Within ML-r²SCAN+rVV10, La₈Al₃P₉Ru₁₂Pb₆ [#35] is found to have a bulk modulus of 100 GPa.

Within ML-r²SCAN+rVV10, Pd₉Ni₃Sr₄Ba₂₈ [#1] is found to have a bulk modulus of 13.7 GPa.

Within ML-DFT (r2SCAN), Th₂Sr₂Ge₃ [#199] is found to have a bulk modulus of 54 GPa.

BeCdSe₂ [#33] was studied in ML-r²SCAN+rVV10, where its bulk modulus equals 66 GPa.